Surrogate-model predictions

ML-estimated DFT-r2SCAN run on MgO (magnesium monoxide), diffusion of interstitial copper, doubly positive finished: migration barrier = 0.51 eV
surrogate DFT-HSE06 run on BN (F-43m), Sb on B's site next to interstitial H (remark: shallow levels aren't counted) finished: transition level ε(1+/1−) measured from the VBM = 4.84 eV
ML-predicted DFT-HSE06 run on 4H-carborundum, calcium–chlorine defect pair (Ca_C–Cl_C) finished: association energy (Ca_C′ + Cl_C^••• -> (Ca_C–Cl_C)^••, energy released on pairing) = 1.88 eV
ML-estimated DFT-HSE06 run on diamond cubic Si (Fd-3m), vacancy of Si next to interstitial Ni finished: association energy (neutral pair from neutral constituents, energy released on pairing) = 1.33 eV
estimated DFT-r2SCAN run on GaAs (gallium monoarsenide), diffusion of interstitial tantalum, doubly positive finished: migration barrier = 1.92 eV
ML-predicted DFT-r2SCAN run on rutile germanium(IV) oxide (P42/mnm), diffusion of interstitial carbon, doubly positive finished: migration barrier = 1.54 eV
ML-DFT-HSE06 run on tetragonal strontium titanium trioxide (I4/mcm), carbon–fluorine defect pair (C_O–F_O) (remark: shallow levels aren't counted) finished: transition level ε(7+/5+) measured from the VBM = 1.73 eV
ML-predicted DFT-HSE06 run on Cu2O (Pn-3m), N on O's site next to Si on Cu's site finished: association energy (N_O^× + Si_Cu^• -> (N_O–Si_Cu)^•, energy released on pairing) = 0.63 eV
estimated DFT-r2SCAN run on rhombohedral yttrium oxide fluoride (R-3m), diffusion of interstitial iron, doubly positive finished: migration barrier = 2.27 eV
estimated DFT-r2SCAN run on garnet Y3Al5O12 (Ia-3d), diffusion of interstitial lanthanum, triply positive finished: migration barrier = 1.53 eV
ML-DFT-HSE06 run on monoclinic hafnium(IV) oxide (P21/c), nitrogen–hafnium defect pair (N_O–Hf_i) (remark: shallow levels aren't counted) finished: transition level ε(0/1−) measured from the VBM = 5.04 eV
estimated DFT-r2SCAN run on rock-salt tantalum(IV) carbide (Fm-3m), vacancy-mediated vanadium diffusion on the carbon sublattice finished: migration barrier = 4.06 eV
estimated DFT-HSE06 run on wurtzite GaN (P63mc), B on Ga's site next to Re on Ga's site finished: association energy (neutral pair from neutral constituents, energy released on pairing) = 0.26 eV
ML-predicted DFT-HSE06 run on monoclinic zirconium(IV) oxide, chlorine–iron defect pair (Cl_O–Fe_Zr) (remark: shallow levels aren't counted) finished: transition level ε(1−/2−) measured from the VBM = 5.16 eV
ML-estimated DFT-r2SCAN run on bixbyite diindium trioxide (Ia-3), vacancy-mediated nickel diffusion on the indium sublattice, net charge -4 finished: migration barrier = 1.87 eV
estimated DFT-HSE06 run on alpha-quartz SiO2 (P3221), Al on Si's site next to Sb on Si's site (remark: shallow levels aren't counted) finished: transition level ε(1+/0) measured from the VBM = 0.49 eV